Machine-learning estimates, not calculations

## wurtzite AlN, Be interstitial and one Hf atom in place of a host Al atom side by side
estimated HSE06 results
remark: shallow levels aren't counted
position of the +3/+1 level above the VBM: 2.93 eV

## monoclinic ZrO2, Be substituting for Zr directly beside F at an interstitial site
ML-estimated HSE06 results
remark: shallow levels aren't counted
-1/-3 charge-state transition energy above the VBM: 2.29 eV

## β-Ga2O3 in C2/m, complex of substitutional antimony on the gallium sublattice and an extra, interstitial nickel atom
ML-HSE06 results
remark: shallow levels aren't counted
ε(+4/+3) above the valence band maximum: 1.84 eV

## baddeleyite-type HfO2, complex of an extra, interstitial nitrogen atom and an extra, interstitial nitrogen atom
ML-estimated HSE06 results
remark: shallow levels aren't counted
(-2/-4) level measured from the valence band maximum: 4.1 eV

## 4H-SiC in P63mc, Se on C's site next to vanadium (V, which isn't a vacancy) on Si's site
ML-estimated DFT-HSE06 results
remark: shallow levels aren't counted
donor level (+1/0) above Ev: 2.77 eV

## hexagonal GaN, complex formed by the H interstitial and the vanadium interstitial
ML-HSE06 results
remark: shallow levels aren't counted
(+2/+1) level relative to the valence band maximum: 2.03 eV

## diamond cubic Si in Fd-3m, Ag at a site normally held by Si and substitutional Pd on the Si site side by side
ML-predicted HSE06 results
remark: shallow levels aren't counted
energy of the +1/0 transition above the valence band top: 0.32 eV

## zinc-blende GaAs in F-43m, interstitial Li next to interstitial vanadium (V, which isn't a vacancy)
estimated HSE06 hybrid DFT results
remark: shallow levels aren't counted
(2+/+) defect level above the top of the valence band: 0.84 eV

## α-quartz SiO2 in P3221, silicon vacancy paired with an extra, interstitial hydrogen atom
ML-estimated HSE06 results
remark: shallow levels aren't counted
ε(-2/-3) above the valence band maximum: 5.36 eV

## rhombohedral LaAlO3, Cu on La's site next to Zn on La's site
ML-HSE06 results
remark: shallow levels aren't counted
ε(-2/-3) − E_V: 1.92 eV

## crystalline InGaZnO4, with Ga and Zn ordered in rows, Mg at a site normally held by Ga paired with substitutional S on the O site at nearest-neighbour distance
surrogate HSE06 results
remark: shallow levels aren't counted
ε(+5/+3) above the valence band maximum: 0.63 eV

## bixbyite In2O3, nearest-neighbour configuration of B on the In sublattice and the N-on-O substitution
estimated HSE06 results
remark: shallow levels aren't counted
E(0/-1) − E_VBM: 2.22 eV